# Predictions of a model fitted to DFT for known or invented materials

ML-r2SCAN gives hexagonal AuSn(101̄1) (P6₃/mmc) a work function of 4.5 eV.